Machine-learning estimates for possibly hypothetical materials (not calculations)

| crystal | space group | system | method | remark | result |
|---|---|---|---|---|---|
| CaGe2As2 | Fdd2 | - | ML-r2SCAN+rVV10 | - | bulk modulus B_0 51.9 GPa |
| Zn16Cu3Si9Pd6Pt2 | Fmm2 | - | ML-r²SCAN | - | bulk modulus B_0 131 GPa |
| Co | Im-3m | dilute S solute | ML-r²SCAN | - | ΔH_sol (elemental solute reference) 0.72 eV |
| CrAuB | R-3m | - | ML-r²SCAN | - | predicted E_g 0.00 eV |
| Li7Tb2H7C16O18 | P212121 | Tb and H on each other's sites, charge: 0 | ML-r²SCAN | - | antisite pair formation energy (nearby sites) 3.36 eV |
| LiPaO3 | Pnma | - | ML-HSE06, on the structure from r2SCAN | - | high-frequency dielectric constant (HSE06) 4.11 |
| Sn2MnWO6 | Fm-3m | Mn and W on each other's sites, charge: 0 | ML-r2SCAN+U | - | antisite pair formation energy (nearby sites) 2.06 eV |
| amorphous La54Ba46 oxide | - | - | ML-r2SCAN with HSE06's shift | a learned potential made the glass; this method failed a lab check | predicted Tauc optical gap 4.21 eV |
| GeAg2MgS4 | I222 | Ge on the Mg site (Ge_Mg), growth conditions most conducive to defect formation | ML-r2SCAN+rVV10 with HSE06 band edges | further charges may be stable | formation energy for E_F in the middle of the band gap 0.82 eV |
| a-Zr0.9Sc0.1O1.95/single-layer MoS2 | - | - | ML-r2SCAN with hybrid band edges | a learned potential made the glass; this method failed a lab check | conduction band offset (barrier for electrons) 1.94 eV |
| Zr8Rh (001) | I4/mmm | - | an ML model of the study of adsorption in HSE06 (starting from r2SCAN+rVV10's structures) | - | energy of hydrogen adsorption with the Heyd–Scuseria–Ernzerhof (HSE06) functional -1.00 eV |
| amorphous Al92Ta6La2 oxide | - | - | ML-r2SCAN with HSE06's shift | a learned potential made the glass; this method failed a lab check | predicted Tauc optical gap 5.60 eV |